Surrogate-model predictions

Within ML-estimated HSE06, As on Hf's site next to Ti on Hf's site in monoclinic HfO2 (remark: shallow levels aren't counted) is found to have a position of the -1/-2 level above the VBM of 3.93 eV.
The Ti_Si-Cr_i complex in 4H-SiC was studied in ML-HSE06 (remark: shallow levels aren't counted), where its transition level for +1/0 relative to the VBM equals 2.04 eV.
Within ML-HSE06, copper replacing a silicon atom paired with zinc on the silicon site in α-quartz SiO2 (space group P3221) (remark: shallow levels aren't counted) is found to have a thermodynamic 0/-1 level above the valence band of 1.66 eV.
Within ML-HSE06, a nearest-neighbor pair of magnesium on the aluminum site and substitutional iron on the aluminum sublattice in α-Al2O3 (remark: shallow levels aren't counted) is found to have an energy of the -1/-2 transition above the valence band top of 4.77 eV.
Interstitial Be beside Ge substituting for Ga in wurtzite GaN was studied in ML-estimated HSE06, where its fixed-charge binding energy for Ge_Ga(+1) + Be_i(+2) + 2 e⁻ → Ge_Ga–Be_i(+1) equals 0 eV.